Pd$_2$Sc$_4$Si$_6$Ta$_2$Te in P2$_1$/m, (101) slab; ML-r2SCAN meta-GGA; workfunction 4.2 eV